Properties predicted by machine learning for possibly hypothetical materials

Br3 Re1 in P2_1/m, no. 11, sulfur dopant on a bromine site; ML-r²SCAN+rVV10 with HSE06 band edges (remark: further charges may be stable); (0/+) level relative to the valence band maximum: 0.16 eV